formula  space group  functional  C$_{11}$ [GPa]
TiAu$_4$Fe  C2/m  ML-r2SCAN meta-GGA  213
GdRh$_3$  R$\bar{3}$m  ML-r2SCAN meta-GGA  262
SrVMo$_2$O$_8$  P$\bar{3}$m1  ML-r2SCAN+U  122
CoNi$_3$Ge$_4$  Pm  ML-r2SCAN meta-GGA  241
TlCa$_3$ReO$_6$  P1  ML-r2SCAN meta-GGA  160
BaTi$_2$Zn$_6$  P6/mmm  ML-r2SCAN meta-GGA  155
SrSn2  R-3m  ML-r2SCAN meta-GGA  75
Pd$_2$CoSb  R$\bar{3}$  ML-r2SCAN meta-GGA  209
Zr$_3$Pt$_4$Sb$_2$As$_2$  I$\bar{4}$2m  ML-r2SCAN meta-GGA  180
IrCrGeO$_6$  P4$_2$nm  ML-r2SCAN+U  318
La$_3$AlSe$_6$  Cmc2$_1$  ML-r2SCAN+rVV10  97
La$_3$Sc$_6$In$_6$Ir$_7$  Immm  ML-r2SCAN meta-GGA  158